Estimated by a model fitted to DFT

| Crystal | Symmetry | Case | Theory | Remark | Result |
|---|---|---|---|---|---|
| HfZrO4 | Pc | F on O's site next to In on Zr's site, an ordered alloy | estimated HSE06 hybrid DFT | - | binding energy of the complex (positive if bound) for F_O[-] + In_Zr[-] -> (F_O–In_Zr)[2-] 0.68 eV |
| rutile GeO2 | P42/mnm | Ca on Ge's site next to a vacancy of Ge | estimated HSE06 hybrid DFT | shallow levels aren't counted | (2-/4-) defect level below the bottom of the conduction band 1.33 eV |
| bulk 2H-tungsten disulphide | - | Zr interstitial migration, +2 charge state | surrogate r2SCAN meta-GGA | - | migration barrier 1.61 eV |
| rhombohedral lanthanum aluminum oxide | #167 | complex of a C substitutional on Al and a Mg substitutional on Al | surrogate HSE06 hybrid DFT | - | binding energy of the complex (positive if bound) for C_Al[-] + Mg_Al[-] -> (C_Al–Mg_Al)[2-] 0.1 eV |
| monoclinic hafnium dioxide | #14 | complex of a Sc substitutional on Hf and an interstitial Ni atom | ML-predicted HSE06 hybrid DFT | - | binding energy of the complex (positive if bound) for Sc_Hf[-] + Ni_i[3+] -> (Sc_Hf–Ni_i)[2+] 1.18 eV |
| zinc-blende aluminium arsenide | - | complex of a B substitutional on Al and an As monovacancy | estimated HSE06 hybrid DFT | shallow levels aren't counted | (3+/+) defect level above the top of the valence band 0.36 eV |
| alpha-quartz silicon dioxide | - | complex of a Ca substitutional on Si and a Hf substitutional on Si | estimated HSE06 hybrid DFT | - | binding energy of the complex (positive if bound) for Fermi energy at the valence band edge 0.65 eV |
| alpha-aluminium oxide | #167 | complex of a C substitutional on Al and a Se substitutional on O | ML-estimated HSE06 hybrid DFT | shallow levels aren't counted | (4+/3+) defect level below the bottom of the conduction band 7.88 eV |
| diamond-cubic Ge | Fd-3m | B on Ge's site next to O on Ge's site | surrogate HSE06 hybrid DFT | shallow levels aren't counted | (0/-) defect level above the top of the valence band 0.59 eV |
| baddeleyite (zirconium oxide) | - | complex of a La substitutional on Zr and an interstitial Fe atom | surrogate HSE06 hybrid DFT | - | binding energy of the complex (positive if bound) for neutral pair from neutral constituents 3.46 eV |
| bixbyite In2O3 | Ia-3 | Be on In's site next to interstitial Li | ML-estimated HSE06 hybrid DFT | - | binding energy of the complex (positive if bound) for Be_In[0] + Li_i[+] -> (Be_In–Li_i)[+] 0.57 eV |
| rutile stannic oxide | - | N interstitial migration, +2 charge state | estimated r2SCAN meta-GGA | - | migration barrier 1.14 eV |
| zinc-blende gallium(III) arsenide | - | Al interstitial migration, -1 charge state | surrogate r2SCAN meta-GGA | - | migration barrier 1.06 eV |
| alpha-calcium difluoride | - | complex of an Al substitutional on Ca and an interstitial Cl atom | estimated HSE06 hybrid DFT | - | binding energy of the complex (positive if bound) for neutral pair from neutral constituents 5.46 eV |
| wurtzite aluminium nitride | #186 | complex of a N-on-Al antisite and a P substitutional on N | surrogate HSE06 hybrid DFT | - | binding energy of the complex (positive if bound) for N_Al[0] + P_N[0] -> (N_Al–P_N)[0] 2.69 eV |
| wurtzite gallium(III) nitride | - | complex of an interstitial Mn atom and the N self-interstitial | estimated HSE06 hybrid DFT | shallow levels aren't counted | (2+/+) defect level above the top of the valence band 1.41 eV |